Estimated by a model fitted to DFT

| compound | theory | remark | work of separation [J/m²] |
|---|---|---|---|
| I4/mmm WSi2(110) on Fd-3m HfMo2(100) | surrogate r2SCAN+rVV10 | - | 4.46 |
| Sn(100) on NbC(110) | surrogate r2SCAN+rVV10 | this method has passed no lab check, and failed one on pairs that react | 2.27 |
| Fd-3m SrPd2(111) grown on P-3m1 Sb2Te(0001) | surrogate r2SCAN+rVV10 | - | 1.32 |
| Fm-3m GeTe(111) grown on P-3m1 SrMg2Sb2(10-11) | surrogate r2SCAN+rVV10 | - | 0.53 |
| Pm-3m LaB6(111) grown on Fm-3m Ag(110) | surrogate r2SCAN+rVV10 | - | 1.41 |
| I4/mmm In(110) grown on Pm-3m LaPb3(100) | surrogate r2SCAN+rVV10 | - | 1.19 |
| Pnma Pt2Ge3(100) grown on R-3m RbHoS2(11-20) | surrogate r2SCAN+rVV10 | this method failed a lab check: work of separation | 1.22 |
| P4_2/mnm Ti2N(110) grown on P6/mmm YGa2(0001) | surrogate r2SCAN+rVV10 | - | 3.39 |
| F-43m GaAs(100) grown on P-4m2 Ga2AsP(001) [zincblende (100)] | surrogate r2SCAN+rVV10 | - | 2.81 |
| Fm-3m LaN(100) grown on Pna2_1 ZnGeN2(010) | surrogate r2SCAN+rVV10 | - | 2.63 |
| P6_3/mmc Hf(10-11) grown on Pm-3m NiAl(110) | surrogate r2SCAN+rVV10 | - | 3.73 |
| Fm-3m Al(110) on R-3m RbLaS2(10-11) | surrogate r2SCAN+rVV10 | this method failed a lab check: work of separation | 0.49 |